Within ML-r2SCAN with HSE06 band edges, a ScNi₂Ga/gallium nitride (0001̄) Schottky junction (remark: this method failed a lab check) is found to have an electron injection barrier of 0.38 eV.
the Pb₃Cu/amorphous zirconia interface was studied in ML-r²SCAN (remark: a learned potential made the glass; this method failed a lab check), where its effective metal work function equals 4.16 eV.
Within ML-r2SCAN+U+rVV10, the (110) surface of FeVO4 (C2/m) is found to have an IP of 7.02 eV.
Within ML-r²SCAN, the La₃Cr/amorphous zirconia interface, interfacial oxygen 7 nm⁻² (remark: a learned potential made the glass; this method failed a lab check) is found to have an effective metal work function of 3.53 eV.
The (170) face of calcium lanthanum germanide CaLaGe₃ (Cmcm) was studied in ML-r²SCAN, where its work function φ equals 3.50 eV.
a diruthenium phosphide/beryllium telluride (001) Schottky junction was studied in ML-r²SCAN, where its γ_int equals 1.06 J/m².
Within ML-r2SCAN+rVV10, Ca₄P₂O (001) (I4/mmm)/yttrium antimonide (100) (Fm3̄m) (remark: this method failed a lab check) is found to have a work of separation W_sep of 0.83 J/m².
Within ML-r2SCAN+rVV10, amorphous In62Sb22Te13Se3 (remark: a learned potential made the glass) is found to have a density (d) of 6.39 g/cm³.
Within ML-r2SCAN+rVV10 with HSE06 band edges, osmium (0001) deposited on lanthanum aluminate (101̄4) is found to have an electron injection barrier of 1.89 eV.
Within ML-r²SCAN, the lanthanum copper hafnium oxide La₂CuHfO₆ (P2₁/c) (temperature: 300) is found to have a mean κ_lat at room temperature with no phonon–isotope scattering (r2SCAN phonon BTE) of 3.03 W/(m·K).
BiSr₂P₃O₁₁ (P1̄) was studied in ML-HSE, where its ε_∞ equals 2.94.
a tungsten/β-Ga₂O₃ (001) Schottky junction was studied in ML-r²SCAN, where its γ_int equals 1.69 J/m².
Au₈S₇O₃₂F (P1̄) was studied in ML-r2SCAN+U, where its bulk modulus equals 28.1 GPa.
glassy ZrO₂/La₂O₃-doped TiO₂ (12.4 mol% ZrO₂ and 3.6 mol% La₂O₃) was studied in ML-r2SCAN+rVV10 (remark: a learned potential made the glass), where its energy of formation equals -3.40 eV per atom.
BaSnTi2O6 (R-3m) was studied in ML-r²SCAN, where its formation enthalpy equals -2.89 eV per atom.
Within ML-r²SCAN, Pd and Ni on each other's sites in Pd3Ni (Pnma) (charge: 0) is found to have a defect formation energy E_form of a closely spaced antisite pair of 0.19 eV.
Within ML-r2SCAN+rVV10, tungsten carbide (101̄0) (P6̄m2)/Ti₃GeO₈ (101) (I4̄2m) (remark: this method failed a lab check) is found to have a work of separation W_sep of 1.12 J/m².
Within ML-r²SCAN, the largely disordered zinc/amorphous hafnium oxide interface (remark: a learned potential made the glass) is found to have a work of separation W_sep without relaxation of 0.82 J/m².
the thallium aluminum telluride TlAl₁₃Te₂₀ (R3) (temperature: 300) was studied in ML-r2SCAN+rVV10, where its mean κ_lat at room temperature with no phonon–isotope scattering (r2SCAN phonon BTE) equals 0.64 W/(m·K).
Within ML-r²SCAN, BaZnGa2Sn (Pm) is found to have a shear modulus of 29.8 GPa.
C₂₉H₂₉NO₈S₂ (P1) was studied in ML-r2SCAN+rVV10, where its conduction-band effective mass equals 11.7 m₀.
Within ML-r2SCAN+rVV10, palladium monosilicide (111) (Pnma)/Nb₆C₅ (021) (C2/m) (remark: this method failed a lab check) is found to have a work of separation W_sep of 3.23 J/m².
Within ML-r2SCAN+rVV10 with HSE06 band edges, barium fluoride (111) (Fm3̄m) covered by neodymium oxyselenide (0001) (P3̄m1) (remark: 4f levels left out) is found to have a band offset VBM(film) − VBM(substrate) of 4.84 eV.
Within ML-r2SCAN with hybrid band edges, InGaP₂ with an amorphous P₀.₇Y₀.₃O₂.₂ overlayer (remark: a learned potential made the glass; this method failed a lab check) is found to have a conduction band offset (insulator relative to the semiconductor) of 3.92 eV.
an InₓAl₁₋ₓAs (x = 0.5625)/gallium antimonide heterostructure, pseudomorphic on InP(001) was studied in ML-HSE06 + spin-orbit coupling (remark: this method failed a lab check), where its band offset CBM(second layer) − CBM(first layer) equals 0.46 eV.
Within ML-r²SCAN, ZnSi₂PN₅ (Cmc2₁) is found to have a shear modulus of 99 GPa.
Within ML-r2SCAN+rVV10, CdC₁₂N₄H₁₀Br₂ (P1̄) is found to have an effective mass of holes of 3.08 m₀.
Within ML-r²SCAN, the manganese chromium selenide MnCr₂Se₄ (C2/m) (300 K) is found to have a κ_lat without phonon-isotope scattering of 4.3 W/(m·K).
Within ML-r2SCAN+rVV10, glassy Zr₀.₅₅Hf₀.₄₅O₁.₃₃N₀.₄₄ (remark: a learned potential made the glass) is found to have a Young's modulus (Y) of 153 GPa.
F_O in strontium lanthanum aluminum oxide SrLa₂Al₂O₇ (I4/mmm) (under the most favorable growth conditions for the defect) was studied in ML-r2SCAN with HSE06 band edges (remark: further charges may be stable), where its midgap formation energy equals -1.26 eV.
Sr₂BCu₂GaO₇ (Ima2) was studied in ML-r²SCAN (remark: without LO-TO splitting), where its highest Γ-point phonon frequency equals 1119 cm⁻¹.
Within ML-r2SCAN with HSE06's shift, amorphous Ge21Si16Se39S24 (remark: a learned potential made the glass; this method failed a lab check) is found to have an estimated optical band gap (Tauc) of 1.85 eV.